We used a machine-learned model to estimate what the named method would give for every value below; these are not calculations or measurements. Some random noise has been added.

If you need the work of separation (relaxed, with the impurity staying on whichever surface gives the lower energy) for Mo (110)/ScB2 (10-11) with an amount of O equivalent to 1/2 ML between film and substrate (remark: this method has passed no lab check, and failed one on pairs that react), surrogate r2SCAN+rVV10 gives 1.9 J m⁻².
Method: surrogate DFT-r2SCAN; property: segregation energy; structure: Zn occupying one Ge site at the interface that Ge (100) forms with V5Si3 (remark: an idealized interface); value: -0.7 eV.
What does surrogate DFT-r2SCAN give for the dopant segregation energy (positive if the dopant prefers the semiconductor interior to every interface site) of interstitial Ru at the interface between amorphous Y0.8Al0.2O1.5 and Si (100) (remark: an idealized interface; a learned potential made the glass)? -0.1 eV.
With exchange and correlation described by surrogate DFT-HSE06, the E<sub>bind</sub> for neutral pair from neutral constituents (positive if bound) for the Au<sub>C</sub>-Sc<sub>C</sub> complex in cubic diamond (C) is 3.0 eV.
The value we adopt for the surrogate DFT-HSE06 complex binding energy for neutral defects (positive if bound) of the Va_O–Se_O complex in antiferrodistortive SrTiO3 is 0.96 eV.
For reference, the surrogate DFT-r2SCAN segregation energy (energy change on moving the dopant from inside the semiconductor to its most stable interface site) for the P_Ge substitutional defect at the plane of contact between LaSi2 and Ge (100) (remark: an idealized interface) is about -1.8 eV.
According to surrogate DFT-HSE06, the binding energy of the complex for neutral defects (positive = bound) for a pair made of an iron-for-silicon substitution and a palladium-for-silicon substitution in zinc-blende Si0.5Ge0.5 (ordered arrangement of the alloy atoms) equals about 0.1 eV.
System: K (110) in contact with TiSi (001) across an interface containing O at 5.7 atoms per nm² (remark: this method has passed no lab check, and failed one on pairs that react); functional: surrogate r2SCAN+rVV10; relaxed separation energy per unit area: about 1.5 J m⁻².
In surrogate DFT-r2SCAN, the segregation energy (negative when the best interface site is more stable than a site inside the semiconductor) associated with an extra Zn atom between lattice sites sitting between the ZrSi film and the Si (110) surface (remark: an idealized interface) is about -1.6 eV.
Surrogate DFT-HSE06 predicts the E_bind (positive = bound) for neutral pair from neutral constituents for a complex of Bi substituting for O and Bi substituting for O in monoclinic HfO2 (P2_1/c) to be 1.8 eV.
The surrogate DFT-r2SCAN value of the work of separation (relaxed separated slabs minus the joined interface, per unit area, with the impurity on its preferred side) for an overlayer of Ir (111) on rock salt-structured TaN (001) with 13.5 B atoms per square nanometre at the buried interface (remark: not checked against measurements) is 3.04 J m⁻².
For reference, the surrogate DFT-HSE06 complex binding energy (neutral defects, > 0 is attractive) for the In–Ru complex (InGe–RuGe) in zinc-blende Si0.5Ge0.5 (an ordered alloy) is about 0.27 eV.
